Estimates, from a fitted model

# ML-estimated dielectric constant
Ca₄PrIn₃O₁₀ is 17.2
SmDyBeZn2Se6 is 14.5
Sr₃Sc₂SO₉ is 19.1
MgCu₃O₄ is 11.6
Li₂.₃₇Na₀.₇₅PO₄ is 6.6
Ba5Sb2Nb2O15 (P-3m1) is 24.3
Cd4YAl3O10 is 12.1
Rh₂Se₃O₁₂ is 7.1
Na₄I₂O₉ is 7.7
In₃Co₃Pb₂O₁₁ is 14.4
CaGaO2Br is 9.6
manganese monobromide is 8.0
KZnVS₄ is 8.9
Ca₂Mg(BS₃)₂ is 9.3
Ba₁.₄Ca₀.₆NbInLa₀.₀₃₆O₆.₀₅ is 31.8
PtI2 is 8.2
CeZrNbO6 is 30.4
Sr₂Ca₃V₄Te₁₅ is 19.7
Tb₄Au₂O₉ is 13.9
Na₃LuB₂O₆ is 9.5
Sr₂NdNbO₆ is 30.7
EuCoO₃ is 19.8
Ba₃Na₆MgO₇ is 14.9
LaSbO3 is 18.5